Calculated results with some random noise added

HfO2 [Pca21], nearest-neighbor pair of yttrium on the hafnium site and a lanthanum atom occupying a hafnium site by approximate HSE06 => neutral-state association energy 0.69 eV